Machine-learning estimates (not simulated directly):

amorphous Sb60Ga21Ta19 oxide by an ML model of a learned potential → mass density ρ_m 4.91 g/cm^3
USi₂ [P6/mmm], (101̄3) slab by ML-vdW-DF3-opt2 → work function 4.11 eV
K₆U₅V₂O₂₃ [P2₁/c] by ML-DFT-HSE06 → predicted VBM–CBM gap 3.67 eV
HgXe₇I₈F₅₆ [C2/m], (110) slab by ML-r²SCAN+rVV10 → specific surface energy 0.17 J m-2